Estimates only: a machine-learned model predicted what each named method would give, and no value below is a calculation or measurement. Some random noise has been added.

The best-site segregation energy that ML-r2SCAN assigns to the Ga_Si substitutional defect at an interface site in the HfRh3/Si(110) stack (remark: an idealized interface) is -1.7 eV.
What does ML-HSE06 give for the neutral-pair binding energy (positive when the pair is more stable than its separate neutral parts) of one Ag atom adsorbed on the sheet next to Sb occupying one Se site in monolayer WSe2? about 1.7 eV.
System: one Ru atom in an interstitial position and Na at an interstitial site in adjacent positions in the Si lattice; functional: ML-HSE06; association energy (energy released on pairing, with all species neutral): 0.5 eV.
With exchange and correlation described by ML-r2SCAN, the work of separation (relaxed separated slabs minus the joined interface, per unit area, with the impurity on its preferred side) for Sn(100) deposited over F impurities at 1.3e15 cm⁻² on Mo2N(101) (anti-anatase structure) (remark: not checked against measurements) is 0.3 J/m2.
Property: work of separation (relaxed, with the impurity staying on whichever surface gives the lower energy); system: Ru(0001) on rhombohedral perovskite-type LaAlO3(10-14) with a sheet density of 9.9e14 H atoms per cm² between them (remark: not checked against measurements); ML-r2SCAN value: 0.6 J/m2.
Next is the TiN(001)/Ti-ended 312 MAX-type Ti3AlC2(0001) interface with S at 1/2 monolayer coverage (remark: this method has passed no lab check, and failed one on pairs that react), where ML-r2SCAN+rVV10 puts the work of separation (relaxed, with the impurity staying on whichever surface gives the lower energy) at 1.1 J/m2.
In the case of Mn at a site normally held by Al and substitutional Nb on the Al site in adjacent positions in the AlAs lattice (remark: all defects neutral), the defect-defect binding energy from ML-HSE06 is 0.9 eV.
